ML-r2SCAN+U, with HSE06's ε∞ predicts that MgNiSi2O6 [C2/c] has a static ε_r of 6.8.
ML-r2SCAN+D3 predicts that non-crystalline Ge24Si14Te62 (at.%) (remark: a learned potential made the glass) has a formation energy per atom of 0.05 eV per atom.
ML-r2SCAN predicts that the (310) surface of Ni3RhGe8 [Pm-3m] has an E_surf of 0.92 J/m^2.
ML-RPBE gives the (011) C18H14OS2 surface [P-1] an adsorption energy of OH calculated with the RPBE functional of 0.96 eV.
ML-r2SCAN gives the (041) Rh5Ga2Al surface [Pbam] a vacuum work function of 4.82 eV.
ML-r2SCAN gives CaTaRhGe2 [I-4m2] a ħω_p of 2.94 eV.
ML-r2SCAN+rVV10 gives LaAgMgTe3 [P21/m] (T = 300 K) a lattice contribution to thermal conductivity in the isotopically pure limit of 1.10 W m⁻¹ K⁻¹.
ML-r2SCAN with HSE06 band edges gives a barium-on-lithium antisite defect in LiBa(TiO3)(OH) [Pmn21] (optimal growth conditions for forming the defect) (remark: further charges may be stable) a midgap formation energy of 1.46 eV.